{"compound": "monolayer MoSSe (S side down) on ZrSiSe", "method": "ML-r2SCAN+rVV10 with HSE06 band edges", "remark": "this method failed a lab check", "electron barrier [eV]": 0.64}
{"compound": "Fe", "space_group": "Fm-3m", "system": "dilute Si solute", "method": "ML-r²SCAN", "heat of solution from its element [eV]": -1.00}
{"compound": "PbI2 monolayer in contact with VSe2", "method": "ML-r2SCAN+rVV10 with HSE06 band edges", "remark": "this method failed a lab check", "electron barrier [eV]": 0.95}
{"compound": "Nb4FeSi", "space_group": "I422", "method": "ML-r²SCAN", "plasma frequency [eV]": 2.11}